Rough figures, taken from calculations and perturbed at random.

Here the vacancy formation energy E_f for vacancy-assisted diffusion of substitutional gallium on rhodium sites in Rh (Fm3̄m, fcc) is given by approximate DFT-r2SCAN as about 2.0 eV.
The approximate DFT-r2SCAN prediction for the vacancy formation energy E_f of Ag migration by the vacancy mechanism in Al (Fm-3m, fcc, on Al's site, paired with a vacancy of Al) is 1.0 eV.
Approximate DFT-r2SCAN | vacancy-assisted diffusion of substitutional indium on gold sites in Au (Fm3̄m, fcc) | vacancy formation energy E_f | 1.1 eV
For vacancy-assisted diffusion of substitutional niobium on ruthenium sites in Ru (P6₃/mmc, hcp), approximate DFT-r2SCAN gives the vacancy formation energy E_f as about 3.2 eV.
Density functional theory with approximate DFT-r2SCAN puts the vacancy formation energy E_f for Ga migration by the vacancy mechanism in Ni (Fm-3m, fcc, on Ni's site, paired with a vacancy of Ni) at 1.23 eV.
The vacancy formation energy E_f obtained with approximate DFT-r2SCAN for vacancy-assisted diffusion of substitutional platinum on silver sites in Ag (Fm3̄m, fcc) is 0.9 eV.
Estimated vacancy formation energy E_f for vacancy-assisted diffusion of substitutional chromium on molybdenum sites in Mo (Im3̄m, bcc) (approximate DFT-r2SCAN): 3.3 eV.
Applied to Mn migration by the vacancy mechanism in Al (Fm-3m, fcc, on Al's site, paired with a vacancy of Al), approximate DFT-r2SCAN gives the vacancy formation energy E_f as 0.79 eV.
The predicted vacancy formation energy E_f for vacancy-assisted diffusion of substitutional zinc on ruthenium sites in Ru (P6₃/mmc, hcp), using approximate DFT-r2SCAN, is 2.88 eV.
With exchange and correlation described by approximate DFT-r2SCAN, the vacancy formation energy E_f for vacancy-assisted diffusion of substitutional tantalum on rhodium sites in Rh (Fm3̄m, fcc) is 1.91 eV.
The approximate DFT-r2SCAN prediction for the vacancy formation energy E_f of vacancy-assisted diffusion of substitutional chromium on tantalum sites in Ta (Im3̄m, bcc) is 3.23 eV.
